Approximate values from a learned model for materials that may not exist

Calculations on t-ZrO₂(100) grown on orthorhombic Sr₂PdO₃(001) with ML-r²SCAN+rVV10 yield an interface dipole of 1.82 eV.